## K$_4$Y$_2$Zr$_3$CdO$_{14}$ (P2$_1$, No. 4), $\mathrm{Y_{Zr}}$ defect, in the growth limit that most favours this defect
ML-r2SCAN with HSE06 band edges results
remark: further charges may be stable
defect formation energy at mid-gap: -0.36 eV